Estimated by a model fitted to DFT

Task: estimate the estimated r2SCAN+rVV10 result for a film of cubic thorium (100) on tetragonal tungsten monoboride (001).
Answer: work of separation 3.69 J/m^2

Task: estimate the estimated r2SCAN+rVV10 result for a film of orthorhombic dinickel germanide (001) on trigonal tantalum hemicarbide (10-10).
Answer: work of separation 5.24 J/m^2

Task: estimate the estimated r2SCAN+rVV10 result for Ca(001) on HfC(001) (rock salt structure) (remark: this method has passed no lab check, and failed one on pairs that react).
Answer: work of separation 1.58 J/m^2

Task: estimate the estimated r2SCAN+rVV10 result for the antimony (0001)/zinc fluoride (100) interface (remark: this method has passed no lab check, and failed one on pairs that react).
Answer: work of separation 0.27 J/m^2

Q: What does estimated r2SCAN+rVV10 give for a film of cubic LaRu<sub>2</sub> (111) on monoclinic strontium dialuminate (100) (remark: this method failed a lab check: work of separation)?
A: The work of separation is 1.57 J/m^2.

Q: What does estimated r2SCAN+rVV10 give for I-42d CuGaTe2(110) on Fm-3m RbI(110)?
A: The work of separation is 0.21 J/m^2.

Task: estimate the estimated r2SCAN+rVV10 result for a film of orthorhombic SrNbO<sub>3</sub> (010) on cubic Mg<sub>3</sub>NF<sub>3</sub> (100) (remark: this method failed a lab check: work of separation).
Answer: work of separation 2.91 J/m^2

Q: What does estimated r2SCAN+rVV10 give for a film of tetragonal molybdenum dioxide (001) on monoclinic gadolinium tantalate (11-1) (remark: this method failed a lab check: work of separation)?
A: The work of separation is 1.75 J/m^2.

Task: estimate the estimated r2SCAN+rVV10 result for a film of trigonal ditantalum nitride (0001) on tin selenide (100) [Pnma] (remark: this method failed a lab check: work of separation).
Answer: work of separation 2.48 J/m^2

Task: estimate the estimated r2SCAN+rVV10 result for a film of orthorhombic zirconium monogermanide (001) on orthorhombic barium zinc oxysulfide (011) (remark: this method failed a lab check: work of separation).
Answer: work of separation 1.4 J/m^2

Task: estimate the estimated r2SCAN+rVV10 result for a film of cubic magnesium ditelluride (110) on rhombohedral aluminum fluoride (10-14).
Answer: work of separation 0.76 J/m^2

Task: estimate the estimated r2SCAN+rVV10 result for a film of cubic ThGe (100) on orthorhombic PdP<sub>2</sub>O<sub>6</sub> (010) (remark: this method failed a lab check: work of separation).
Answer: work of separation 1.4 J/m^2